# Approximate values from a learned model for real and hypothetical materials (not simulated directly)

crystal & method & remark & form. energy [eV atom⁻¹] \\
\hline
amorphous Si0.57Y0.38Al0.05O1.48N0.2 & ML-r²SCAN & a learned potential made the glass & -3.02 \\
amorphous Ge21As13Se66 (at.%) & ML-r2SCAN+D3 & a learned potential made the glass & -0.12 \\
amorphous Sb49Al42Y5Sr4 oxide & ML-r²SCAN & a learned potential made the glass & -2.45 \\
amorphous Ga12As30Te17Se32S9 (at.%) & ML-r2SCAN+D3 & a learned potential made the glass & -0.14 \\
amorphous Ge0.84Ta0.16O1.67N0.27 & ML-r²SCAN & a learned potential made the glass & -2.01 \\
amorphous Si24Ge10Se66 & ML-r2SCAN+D3 & a learned potential made the glass & -0.32 \\
amorphous Sb8Si6As80S6 & ML-r2SCAN+D3 & a learned potential made the glass & 0.03 \\
amorphous (SiO2)0.71(Ta2O5)0.168(La2O3)0.123 & ML-r²SCAN & a learned potential made the glass & -3.09 \\
amorphous Ti50Ta26Pd24 oxide & ML-r²SCAN & a learned potential made the glass & -2.44 \\
amorphous Ge9As29Se62 (at.%) & ML-r2SCAN+D3 & a learned potential made the glass & -0.07 \\
amorphous Al65La26Sb9 oxide & ML-r²SCAN & a learned potential made the glass & -3.17 \\
amorphous Ge16As21Se63 (at.%) & ML-r2SCAN+D3 & a learned potential made the glass & -0.10 \\
amorphous Ge19Sb24Te57 (at.%) & ML-r2SCAN+D3 & a learned potential made the glass & 0.02 \\
amorphous Ga15Ge8Se77 (at.%) & ML-r2SCAN+D3 & a learned potential made the glass & -0.21 \\
amorphous Ga27As32Se41 (at.%) & ML-r2SCAN+D3 & a learned potential made the glass & -0.32 \\
amorphous (SrO)0.56(MgO)0.25(SiO2)0.19 & ML-r²SCAN & a learned potential made the glass & -3.04 \\
amorphous Ge12Sb22Se55S11 (at.%) & ML-r2SCAN+D3 & a learned potential made the glass & -0.18 \\
amorphous (Al2O3)0.364(Y2O3)0.331(SiO2)0.305 & ML-r²SCAN & a learned potential made the glass & -3.37 \\
amorphous Si0.75Mg0.25O1.55N0.13 & ML-r²SCAN & a learned potential made the glass & -2.73 \\
amorphous Mg0.44Si0.37Sr0.19ON0.25 & ML-r²SCAN & a learned potential made the glass & -2.61 \\
amorphous (Al2O3)0.433(MgO)0.507(Ta2O5)0.06 & ML-r²SCAN & a learned potential made the glass & -3.03 \\
amorphous Sb85Ti15 oxynitride with 11% N & ML-r²SCAN & a learned potential made the glass & -1.72 \\
amorphous Si48La46Mg6 oxide & ML-r²SCAN & a learned potential made the glass & -3.35 \\
amorphous (La2O3)0.459(SiO2)0.361(Al2O3)0.18 & ML-r²SCAN & a learned potential made the glass & -3.45 \\
amorphous (SiO2)0.639(La2O3)0.204(Al2O3)0.109(Y2O3)0.048 & ML-r²SCAN & a learned potential made the glass & -3.29 \\
amorphous Ge68Si10Te4Se18 (at.%) & ML-r2SCAN+D3 & a learned potential made the glass & -0.05 \\
amorphous Ca35Ga3S29Se33 & ML-r2SCAN+D3 & a learned potential made the glass & -1.36 \\
amorphous Si0.53Y0.25Al0.22O1.18N0.39 & ML-r²SCAN & a learned potential made the glass & -2.67 \\
amorphous (Al2O3)0.397(SiO2)0.441(Y2O3)0.074(SrO)0.088 & ML-r²SCAN & a learned potential made the glass & -3.16 \\
amorphous (SiO2)0.795(Al2O3)0.157(La2O3)0.048 & ML-r²SCAN & a learned potential made the glass & -3.03 \\
amorphous Ga41Te59 (at.%) & ML-r2SCAN+D3 & a learned potential made the glass & -0.29 \\
amorphous Ta85Mg10Sb5 oxide & ML-r²SCAN & a learned potential made the glass & -2.80 \\